Formula, Space group, Theory, Remark, Result
intermetallic MgTiPt, "Imma, no. 74", ML-DFT (r2SCAN), -, ρ × λ (worst axis) 30.9 ×10⁻¹⁶ Ω m²
Rb8CaTiPo2O11, "P1, no. 1", ML-r2SCAN shifted to the HSE06 gap, -, optical constant n at 589 nm 1.83
Al5GaP2, I4/mcm, ML-DFT (r2SCAN), -, "mean ε2 over 800–2500 nm (interband only, no Drude term) 66.4"
CrMn8Pt2, C2/m, ML-DFT (r2SCAN), -, total density of states (TDOS) at EF 0.492 per eV per atom
AlSeS3, "P2_1/c, no. 14", ML-r2SCAN+rVV10 shifted to the HSE06 gap, -, direct contribution to the absorption coefficient at 589 nm 3.7 per μm
MoRh3 on InAlP2(001), -, ML-r2SCAN with HSE06 band edges, this method failed a lab check, hole injection barrier 1.09 eV
V12Fe6Ge (vanadium iron germanide), "Im-3, no. 204", ML-DFT (r2SCAN), -, mass per unit volume 6.90 g/cm³
Ba3Y9Ni3Te5Ru, Cc, ML-r2SCAN+rVV10, -, "relative change in magnetic moment per unit volumetric strain, (dM/M)/(dV/V) 2.16"
intermetallic SrVPt, "P4/nmm, no. 129", ML-DFT (r2SCAN), -, minimum unscreened plasma frequency 1.07 eV
intermetallic Mg6Ag5In, "Cmmm, no. 65", ML-DFT (r2SCAN), -, imaginary part of the dielectric function at 633 nm 20.6
Y2AuGa2, Pc, ML-DFT (r2SCAN), -, imaginary part of the dielectric constant due to interband transitions at 0.75 eV 40.4
Ca4Al8Cu4Ir2Pt, R3m, ML-DFT (r2SCAN), -, absorption cross section per unit volume of a small sphere in water from 700 to 1350 nm 4.98 μm²/μm³
Cu3Au(111) on VN(001) (rock salt structure), -, ML-r2SCAN+rVV10, -, separation between the metal and substrate slabs 2.28 Å
La2CuTaO6 (lanthanum copper tantalum oxide), "P2_1/m, no. 11", ML-DFT (r2SCAN), -, mass per unit volume 7.19 g/cm³
cubic NiSi2(111)/cubic Rh(111), -, ML-r2SCAN+rVV10, -, contact potential -0.62 eV
K2PdCl4F2, "C2/m, no. 12", ML-DFT (r2SCAN), -, density of states effective mass of holes 3.56 m_0